Estimated by a model fitted to DFT

Formula  Theory  Remark  Work of separation [J/m²]
NbAs2(10-1) deposited on TaRu(110)  ML-estimated r²SCAN+rVV10  -  3.38
Pd3Sn(100) deposited on PtGe2(110)  ML-estimated r²SCAN+rVV10  -  3.21
Ce(001) on RhSi(110) (FeSi structure)  ML-estimated r²SCAN+rVV10  this method has passed no lab check, and failed one on pairs that react  3.09
Au(110) deposited on BaS(100)  ML-estimated r²SCAN+rVV10  this method failed a lab check: work of separation  0.93
P63/mmc V2AlC(0001) on Cmcm TiSi2(021)  ML-estimated r²SCAN+rVV10  -  4.41
ThN(100) deposited on Hf2Si(101)  ML-estimated r²SCAN+rVV10  -  2.32
I-43d Y2C3(100) on Pnma ZrGe(110)  ML-estimated r²SCAN+rVV10  -  2.1
Rh(111) deposited on HfGeTe4(010)  ML-estimated r²SCAN+rVV10  this method failed a lab check: work of separation  1.69